Estimates from a network trained on simulations for known or invented materials (not simulated directly).

Crystal	Space group	Functional	Remark	Result
PZO	Pba2, no. 32	ML-r²SCAN	-	optical dielectric constant 5.5
PrBiOF4	C2/c	ML-r2SCAN+U	-	conduction-band effective mass 1.1 m0
amorphous Si59Ti41 oxynitride with 38% N	-	an ML model of a learned potential	-	density (d) 3.3 g cm⁻³
interface of In0.5Al0.1875Ga0.3125As with GaAsSb (Sb fraction 0.25) on a (001) InAs substrate	-	ML-HSE06 + spin-orbit coupling	this method failed a lab check	VBO (In0.5Al0.1875Ga0.3125As relative to GaAs0.75Sb0.25) -0.4 eV